Machine-learning estimates for real and hypothetical materials (not first-principles results):

* orthorhombic ZrTi2ZnIr2Al3 in Amm2, orthorhombic: ML-DFT (r2SCAN) reflectance (450 nm) 52.3 %
* orthorhombic Sc3MgAg in Cmcm, orthorhombic: ML-DFT (r2SCAN) reflectance (450 nm) 47.3 %
* rhombohedral NaSnP2 in R-3m, rhombohedral: ML-DFT (r2SCAN) reflectance (450 nm) 36.0 %
* orthorhombic Sc3Mg2Pd in Cmmm, orthorhombic: ML-DFT (r2SCAN) reflectance (450 nm) 46.6 %
* rhombohedral Sc8Sb3AsTe4 in R-3m, rhombohedral: ML-DFT (r2SCAN) reflectance (450 nm) 35.1 %
* BaSrAgPt in Amm2: ML-DFT (r2SCAN) reflectance (450 nm) 41.6 %
* tetragonal La5Ru2Ir in I4/mcm, tetragonal: ML-DFT (r2SCAN) reflectance (450 nm) 57.1 %
* SrIn4Si2 in P42/mnm: ML-DFT (r2SCAN) reflectance (450 nm) 71.5 %
* orthorhombic LiYbAs in Pnma, orthorhombic: ML-DFT (r2SCAN) reflectance (450 nm) 34.4 %
* hexagonal YNbPbB3 in P-6m2, hexagonal: ML-DFT (r2SCAN) reflectance (450 nm) 48.9 %
* hexagonal ZrVCSb in P-6m2, hexagonal: ML-DFT (r2SCAN) reflectance (450 nm) 44.4 %
* Bi8Au21Br3 in Pbca: ML-DFT (r2SCAN) reflectance (450 nm) 54.1 %
* monoclinic Ca6PN2 in C2/m, monoclinic: ML-r2SCAN+rVV10 reflectance (450 nm) 23.1 %
* Ba2NbIn2Pt2Rh2 in P-6m2: ML-DFT (r2SCAN) reflectance (450 nm) 48.8 %
* orthorhombic Sr2Pt2Cu in Immm, orthorhombic: ML-DFT (r2SCAN) reflectance (450 nm) 40.2 %
* monoclinic Zr2GeSi2 in P2_1/m, monoclinic: ML-DFT (r2SCAN) reflectance (450 nm) 49.6 %
* hexagonal SrMnCo4 in P6/mmm, hexagonal: ML-DFT (r2SCAN) reflectance (450 nm) 52.2 %
* orthorhombic La4Ir3Cu in Pmm2, orthorhombic: ML-DFT (r2SCAN) reflectance (450 nm) 54.1 %
* triclinic K3CuPd2Ga3 in P-1, triclinic: ML-DFT (r2SCAN) reflectance (450 nm) 46.2 %
* tetragonal Hf12ScV2C9N6 in P4/mmm, tetragonal: ML-DFT (r2SCAN) reflectance (450 nm) 34.0 %
* tetragonal LaMg4Ga2 in P4_2/mnm, tetragonal: ML-DFT (r2SCAN) reflectance (450 nm) 60.1 %
* tetragonal MnAgPt2 in P4/mmm, tetragonal: ML-DFT (r2SCAN) reflectance (450 nm) 58.6 %
* rhombohedral YPtAg in R3m, rhombohedral: ML-DFT (r2SCAN) reflectance (450 nm) 44.8 %
* Ni2SnP2 in Cmcm: ML-DFT (r2SCAN) reflectance (450 nm) 51.4 %
* monoclinic ZrCo3Ge2 in C2/m, monoclinic: ML-DFT (r2SCAN) reflectance (450 nm) 48.7 %
* monoclinic YZn4V2 in P2/m, monoclinic: ML-DFT (r2SCAN) reflectance (450 nm) 55.2 %
* tetragonal Mg4Zr5Al5AgRu in I4mm, tetragonal: ML-DFT (r2SCAN) reflectance (450 nm) 53.5 %
* hexagonal Mg3NiAu2In3 in P-62m, hexagonal: ML-DFT (r2SCAN) reflectance (450 nm) 67.5 %
* monoclinic La3CrRh in C2/m, monoclinic: ML-DFT (r2SCAN) reflectance (450 nm) 51.4 %
* cubic HfTaTc2 in Fm-3m, cubic: ML-DFT (r2SCAN) reflectance (450 nm) 52.5 %
* Zr4Ni4SbP2 in P-62c: ML-DFT (r2SCAN) reflectance (450 nm) 48.0 %
* rhombohedral Er4ZnRh5Pb4Au2 in R-3m, rhombohedral: ML-DFT (r2SCAN) reflectance (450 nm) 45.0 %